Estimated by a model fitted to DFT

Q: What does surrogate r2SCAN+rVV10 give for ThN(111) deposited on GaS(0001) (remark: this method failed a lab check: work of separation)?
A: The work of separation is 1.7 J/m2.

Task: estimate the surrogate r2SCAN+rVV10 result for CdSiAs<sub>2</sub>(101) deposited on InAs(110).
Answer: work of separation 0.7 J/m2

Task: estimate the surrogate r2SCAN+rVV10 result for TiAl<sub>3</sub>(112) deposited on Ti<sub>2</sub>GaC(0001).
Answer: work of separation 3.9 J/m2

Task: estimate the surrogate r2SCAN+rVV10 result for Y<sub>3</sub>Ge<sub>5</sub>(011) deposited on Cu<sub>2</sub>CdSnS<sub>4</sub>(001) (remark: this method failed a lab check: work of separation).
Answer: work of separation 1.2 J/m2

Task: estimate the surrogate r2SCAN+rVV10 result for ZrW<sub>2</sub>(110) deposited on W<sub>2</sub>B(101).
Answer: work of separation 6.9 J/m2

Q: What does surrogate r2SCAN+rVV10 give for ZrSi<sub>2</sub>(010) deposited on Mo<sub>3</sub>Ge(100)?
A: The work of separation is 4.1 J/m2.

Task: estimate the surrogate r2SCAN+rVV10 result for Au(100) deposited on MgNb<sub>2</sub>O<sub>6</sub>(100) (remark: this method failed a lab check: work of separation).
Answer: work of separation 0.7 J/m2

Task: estimate the surrogate r2SCAN+rVV10 result for BaPd(111) deposited on Pd<sub>4</sub>S(100).
Answer: work of separation 2.5 J/m2

Q: What does surrogate r2SCAN+rVV10 give for WSi<sub>2</sub>(001) deposited on Ti<sub>3</sub>SiC<sub>2</sub>(10-12)?
A: The work of separation is 3.3 J/m2.

Q: What does surrogate r2SCAN+rVV10 give for Os(0001) deposited on AgAlSe<sub>2</sub>(101) (remark: this method failed a lab check: work of separation)?
A: The work of separation is 1.8 J/m2.

Task: estimate the surrogate r2SCAN+rVV10 result for Sr<sub>2</sub>GeSe<sub>4</sub>(010) deposited on Rb<sub>2</sub>PbCl<sub>6</sub>(110).
Answer: work of separation 0.8 J/m2

Task: estimate the surrogate r2SCAN+rVV10 result for Sn(100) deposited on CsCuO(110) (remark: this method failed a lab check: work of separation).
Answer: work of separation 0.4 J/m2

Task: estimate the surrogate r2SCAN+rVV10 result for TaSi<sub>2</sub>(0001) deposited on Li<sub>2</sub>Te(111) (remark: this method failed a lab check: work of separation).
Answer: work of separation 1.3 J/m2

Task: estimate the surrogate r2SCAN+rVV10 result for TaO<sub>2</sub>(100) deposited on HfH<sub>2</sub>(101).
Answer: work of separation 1.6 J/m2

Q: What does surrogate r2SCAN+rVV10 give for TiIr<sub>3</sub>(100) deposited on ZrSe<sub>3</sub>(101) (remark: this method failed a lab check: work of separation)?
A: The work of separation is 2.9 J/m2.

Task: estimate the surrogate r2SCAN+rVV10 result for Zn(0001) deposited on InGaP<sub>2</sub>(100) [zincblende (110)] (remark: this method failed a lab check: work of separation).
Answer: work of separation 0.8 J/m2